Estimates, from a fitted model

# ML-estimated band-gap energy [eV]; ML-estimated Debye temperature [K]; ML-estimated fusion temperature [K]
HgBrF 3.0 140 600
Ru2AsSi3 0.74 480 1600
Gd₆Zn₈Ga₄Ge₃S₂₉ 3.0 300 1400
TmV₂BiS₈ (I4₁/amd) 1.0 240 1300
As0.93Sb0.07 0.8 260 820
GaRb₃Cl₆ 5.2 160 780
ScMn₂CuSe₆ 0.64 230 1200
Zn₃In₂O₆ 2.9 400 1900
Ni₃Ta₂TeO₁₁ 3.0 490 1900
NaEuGa3Te6 1.3 160 1000
TiGa16Rh3Se12 1.3 250 1100
SiPbS₃ 2.6 210 1000
BC₁.₉₄P₀.₀₆N 4.1 1300 1700
SmCa₂AlTe₅ 1.5 200 1400
Li2Se3Si 3.2 240 940
Gd2NiO4 3.5 380 2200
YAgS₂ 2.6 240 1500
CdGa₂Cr₃S₇.₆₈Rh₀.₃₂ 1.6 320 1500
P₄Rh 0.43 530 1500
Ba₃AsN 1.1 170 1300
Ce₄HfPtS₉ 1.3 260 1900
MnCoP0.4Zr1.6Se6 1.0 220 1300
Ca3Mn3Ge8O22 3.5 440 1500
Ca₄HfP₄ 1.2 350 1900
CsAuS₂ 2.0 120 900
Ge₀.₉₈Si₀.₀₂ (Fd-3m) 0.73 370 1000
Lu0.9Sc0.1Fe2O4 0.56 420 1800
SrSn₄H₆O₆ 2.7 230 670
aluminum iodate 4.3 280 760
Rb₀.₉₂Cs₀.₀₈I 5.8 110 870
CoC₂(ON)₂ (C2/m) 3.9 350 780
SrNd₂O₄ 4.9 380 2300